Surrogate-model predictions for real and hypothetical materials (not first-principles results).

We ran ML-r2SCAN+rVV10 on amorphous Ge6Ti56Se38 (remark: a learned potential made the glass) and found that its ρ is 4.89 g/cm³. We ran ML-r2SCAN+rVV10 on melt-quenched amorphous 39.2TeO2-34.2TiO2-13.9La2O3-12.7Bi2O3 (mol%) (remark: a learned potential made the glass) and found that its ρ is 5.94 g/cm³. When melt-quenched amorphous 80.7SiO2-13.6Ta2O5-5.7TiO2 (mol%) is calculated with ML-r2SCAN+rVV10 (remark: a learned potential made the glass), the ρ is 3.58 g/cm³. When melt-quenched amorphous Si23As35Te42 is calculated with ML-r2SCAN+rVV10 (remark: a learned potential made the glass), the ρ is 4.57 g/cm³. We ran ML-r²SCAN on a-Fe45Ti23Si25B7 (remark: a learned potential made the glass) and found that its ρ is 5.81 g/cm³. We ran ML-r2SCAN+rVV10 on melt-quenched amorphous Sb39Se61 (remark: a learned potential made the glass) and found that its ρ is 5.20 g/cm³. When melt-quenched amorphous 53.1SiO2-42.7TeO2-4.2Nb2O5 (mol%) is calculated with ML-r2SCAN+rVV10 (remark: a learned potential made the glass), the ρ is 3.92 g/cm³. We ran ML-r²SCAN on a-Fe75Zr12Si13 (remark: a learned potential made the glass) and found that its ρ is 7.11 g/cm³. We ran ML-r2SCAN+rVV10 on amorphous Si43Zn23Ga20Sn14 oxide (remark: a learned potential made the glass) and found that its ρ is 4.03 g/cm³. When melt-quenched amorphous 37.9Ta2O5-62.1ZnO (mol%) is calculated with ML-r2SCAN+rVV10 (remark: a learned potential made the glass), the ρ is 7.21 g/cm³. When amorphous P45Si32Y23 oxide is calculated with ML-r2SCAN+rVV10 (remark: a learned potential made the glass), the ρ is 3.02 g/cm³. When melt-quenched amorphous 91SnO2·7ZrO2·2GeO2 is calculated with ML-r2SCAN+rVV10 (remark: a learned potential made the glass), the ρ is 6.44 g/cm³. When amorphous Sb56Sr17Se27 is calculated with ML-r2SCAN+rVV10 (remark: a learned potential made the glass), the ρ is 5.54 g/cm³. When melt-quenched amorphous 77.7SiO2-8.6Ta2O5-5.7P2O5-8CaO (mol%) is calculated with ML-r2SCAN+rVV10 (remark: a learned potential made the glass), the ρ is 3.13 g/cm³. When amorphous Co58B32Mo10 is calculated with ML-r²SCAN (remark: a learned potential made the glass), the ρ is 8.27 g/cm³. When melt-quenched amorphous 87HfO2·13Lu2O3 is calculated with ML-r2SCAN+rVV10 (remark: a learned potential made the glass), the ρ is 9.45 g/cm³. When melt-quenched amorphous Al0.59Hf0.41O1.58N0.083 is calculated with ML-r2SCAN+rVV10 (remark: a learned potential made the glass), the ρ is 6.32 g/cm³. We ran ML-r²SCAN on amorphous Zr68Ta15Al10Ti7 (remark: a learned potential made the glass) and found that its ρ is 7.41 g/cm³. We ran ML-r2SCAN+rVV10 on amorphous Al59Hf41 oxynitride with 6% N (remark: a learned potential made the glass) and found that its ρ is 6.31 g/cm³. We ran ML-r2SCAN+rVV10 on amorphous Si26In11Ge10S53 (remark: a learned potential made the glass) and found that its ρ is 2.83 g/cm³. When a-Ca77Ti12La6B5 is calculated with ML-r²SCAN (remark: a learned potential made the glass), the ρ is 2.05 g/cm³. When melt-quenched amorphous 58.3SiO2-19P2O5-22.6TiO2 (mol%) is calculated with ML-r2SCAN+rVV10 (remark: a learned potential made the glass), the ρ is 2.54 g/cm³. We ran ML-r2SCAN+rVV10 on amorphous Hf84Lu16 oxynitride with 64% N (remark: a learned potential made the glass) and found that its ρ is 10.16 g/cm³. We ran ML-r2SCAN+rVV10 on melt-quenched amorphous Ge28Si62As10 (remark: a learned potential made the glass) and found that its ρ is 4.13 g/cm³. When melt-quenched amorphous 92.5HfO2·4.8Lu2O3·2.7Al2O3 is calculated with ML-r2SCAN+rVV10 (remark: a learned potential made the glass), the ρ is 9.26 g/cm³. We ran ML-r2SCAN+rVV10 on melt-quenched amorphous As30Sb18Te28Se24 (remark: a learned potential made the glass) and found that its ρ is 5.26 g/cm³. When amorphous Al56Si36Ti8 oxide is calculated with ML-r2SCAN+rVV10 (remark: a learned potential made the glass), the ρ is 2.84 g/cm³. We ran ML-r2SCAN+rVV10 on amorphous B72Si28 oxynitride with 37% N (remark: a learned potential made the glass) and found that its ρ is 2.09 g/cm³. We ran ML-r2SCAN+rVV10 on amorphous Ge57In9Se34 (remark: a learned potential made the glass) and found that its ρ is 5.16 g/cm³. We ran ML-r2SCAN+rVV10 on melt-quenched amorphous 81.5SiO2·12.7SrO·5.8La2O3 (remark: a learned potential made the glass) and found that its ρ is 3.09 g/cm³. When amorphous P73Al27 oxynitride with 63% N is calculated with ML-r2SCAN+rVV10 (remark: a learned potential made the glass), the ρ is 2.99 g/cm³. We ran ML-r2SCAN+rVV10 on melt-quenched amorphous Ge14Se86 (remark: a learned potential made the glass) and found that its ρ is 4.18 g/cm³.